Rough figures, taken from calculations and perturbed at random

monoclinic HfO2 in P21/c, complex of the V_O defect and an empty O lattice site at nearest-neighbour separation; approximate HSE06; +4/+3 charge-state transition energy above the VBM: 3.31 eV